# Surrogate-model predictions for real and hypothetical materials

When trigonal Hf5Mg2ScCoSn3 (P31m) is calculated with ML-r2SCAN, the bulk modulus K is 97 GPa.